# ML estimates for known or invented materials (not simulated directly)

[ML-r2SCAN+rVV10] a-Ge74Ga23S3 (remark: a learned potential made the glass): formation energy = 0.11 eV/atom
[ML-DFT (r2SCAN)] VMnSi4 (10-12) surface in P6/mmm: work function = 4.51 eV